Estimated by a model fitted to DFT

Task: estimate the ML-r2SCAN result for interstitial N with charge 0 in zinc-blende CdTe.
Answer: long-range migration barrier 0.77 eV

Task: estimate the ML-r2SCAN result for diffusing Pt interstitials in the +4 charge state in GeO2 (rutile).
Answer: migration enthalpy 1.85 eV

Task: estimate the estimated r2SCAN result for vacancy-mediated Au_Si (V_Si partner) in CoSi2 [Fm-3m] (fluorite-type).
Answer: migration energy 1.85 eV

Task: estimate the ML-predicted r2SCAN result for interstitial S [0] in YF3 [Pnma] (orthorhombic).
Answer: migration barrier 0.55 eV

Q: What does ML-estimated r2SCAN give for Br(Se) diffusing via V(Se) in charge state +1 in ZnSe (zinc-blende)?
A: The migration barrier is 2.24 eV.

Task: estimate the estimated HSE06 result for the interstitial Na atom carrying total charge +1 in rhombohedral LiTaO3.
Answer: migration barrier 1.68 eV

Task: estimate the ML-estimated r2SCAN result for interstitial Ga atoms, q = -1 in MoS2 [P63/mmc] (bulk 2H).
Answer: kinetic barrier to long-range diffusion 1.26 eV

Q: What does ML-predicted r2SCAN give for Ta atom at an interstitial site carrying total charge +5 in La2O3 (hexagonal)?
A: The kinetic barrier to long-range diffusion is 1.78 eV.